Compound, Symmetry, System, Functional, Surface energy per unit area [J/m²]
KAgBi2Te4, Cmcm, (010) surface, ML-r2SCAN, 0.24
tetragonal FeRh2Te (114) surface, "I4/mmm, tetragonal", -, ML-r2SCAN, 0.95
tetragonal Zn2Mg2Y (105) surface, "I4/mmm, tetragonal", -, ML-r2SCAN, 1.06
tetragonal ZnCo3V2 (210) surface, "P4/mmm, tetragonal", -, ML-r2SCAN, 2.63
MoIr2Pt, P4/mmm, (111) surface, ML-r2SCAN, 2.24
rhombohedral AlAu6Ba (01-12) surface, "R-3m, rhombohedral", -, ML-r2SCAN, 0.71
trigonal calcium metatantalate (CaTa2O6), "P-31m, trigonal", (10-12) facet, ML-r2SCAN, 0.86
rhombohedral PtTl2Te3O12 (0001) surface, "R-3m, rhombohedral", -, ML-r2SCAN, 0.94
tetragonal ZnIr4Si2 (111) surface, "P4/mmm, tetragonal", -, ML-r2SCAN, 2.23
cubic GaZn3Rh (302) surface, "P213, cubic", -, ML-r2SCAN, 1.25
tetragonal Ag2BaTe2 (110) surface, "I4/mmm, tetragonal", -, ML-r²SCAN+rVV10, 0.49
ScIr2, Fd-3m, (210) surface, ML-r2SCAN, 2.28
orthorhombic ZnRhHf (021) surface, "Cmcm, orthorhombic", -, ML-r2SCAN, 1.92
hexagonal Sc2NaS3 (11-20) surface, "P63/mmc, hexagonal", -, ML-r2SCAN, 0.75
monoclinic PtPdMg2 (001) surface, "P21, monoclinic", -, ML-r2SCAN, 1.24
monoclinic CaBaCs2I6 (001) surface, "P21/c, monoclinic", -, ML-r2SCAN, 0.15